Estimated by a model fitted to DFT

According to ML-estimated DFT-HSE06, substitutional Be on the Hf site neighboring the Ni interstitial in monoclinic HfO2 (remark: shallow levels aren't counted) has a transition level above valence band (0/-1) of 2.94 eV.